Calculated results with some random noise added

{"compound": "2H-MoS2", "space_group": "P63/mmc", "system": "N on S's site next to Ta on Mo's site", "method": "approximate HSE06", "binding energy (positive if they attract) (between neutral defects) [eV]": 0.19}
{"compound": "InGaZnO4", "space_group": "P2/m", "system": "Ga on Zn's site next to a vacancy of In, an ordered alloy", "method": "approximate HSE06", "remark": "Ga_Zn–v_In can rearrange into a lower defect", "binding energy (positive if they attract) (Ga_Zn(+1) + v_In(-2) → Ga_Zn–v_In(-1)) [eV]": 0.72}
{"compound": "zinc-blende Si0.5Ge0.5", "system": "carbon atom occupying a silicon lattice site neighboring a hydrogen interstitial, an ordered alloy", "method": "approximate HSE06", "remark": "C_Si–H_i can rearrange into a lower defect; C_Si(0) can rearrange into a lower defect", "binding energy (positive if they attract) (C_Si(0) + H_i(0) → C_Si–H_i(0)) [eV]": 1.36}
{"compound": "polar orthorhombic hafnium dioxide", "space_group": "Pca2_1", "system": "aluminum atom occupying a hafnium lattice site neighboring a strontium atom occupying a hafnium lattice site", "method": "approximate HSE06", "binding energy (positive if they attract) (Fermi level at the conduction band's bottom) [eV]": 0.44}
{"compound": "sinoite (disilicon dinitride oxide)", "system": "fluorine atom occupying an oxygen lattice site neighboring antisite oxygen on the nitrogen sublattice", "method": "approximate HSE06", "binding energy (positive if they attract) (F_O(-1) + O_N(-1) → F_O–O_N(-2)) [eV]": 0.52}
{"compound": "ordered Hf0.5Zr0.5O2", "space_group": "Pc", "system": "aluminum atom occupying a zirconium lattice site neighboring a nitrogen atom occupying an oxygen lattice site, an ordered alloy", "method": "approximate HSE06", "binding energy (positive if they attract) (Al_Zr(-1) + N_O(+4) → Al_Zr–N_O(+3)) [eV]": 3.25}
{"compound": "beta-silicon nitride", "space_group": "P6_3/m", "system": "boron atom occupying a silicon lattice site neighboring a magnesium atom occupying a silicon lattice site", "method": "approximate HSE06", "binding energy (positive if they attract) (B_Si(0) + Mg_Si(0) → B_Si–Mg_Si(0)) [eV]": 1.01}
{"compound": "4H-SiC", "space_group": "P63mc", "system": "Sc on Si's site next to interstitial H", "method": "approximate HSE06", "binding energy (positive if they attract) (between neutral defects) [eV]": 3.66}